# Values estimated by a neural network for real and hypothetical materials (not first-principles results)

ML-r²SCAN run on trigonal Ta₄ON₃ in P31m finished: mean interband ε2 from 800 to 2500 nm = 25.1
ML-r²SCAN run on Ni4RhPt in Immm finished: mean interband ε2 from 800 to 2500 nm = 51.0
ML-r²SCAN run on Hf12Al3Zn9Ni8Au3O in Pm finished: mean interband ε2 from 800 to 2500 nm = 34.2
ML-r²SCAN run on tetragonal Pd₉AgBi₂ in P4/mmm finished: mean interband ε2 from 800 to 2500 nm = 57.1
ML-r²SCAN run on rhombohedral Hf₂Zr₃Ge₂ in R3m finished: mean interband ε2 from 800 to 2500 nm = 38.4
ML-r²SCAN run on ZnTaN2 in Pmma finished: mean interband ε2 from 800 to 2500 nm = 1.6
ML-r²SCAN run on orthorhombic Au₃GeBi in Imma finished: mean interband ε2 from 800 to 2500 nm = 43.9
ML-r²SCAN run on tetragonal Y₂SnGe₂ in P4/mbm finished: mean interband ε2 from 800 to 2500 nm = 38.9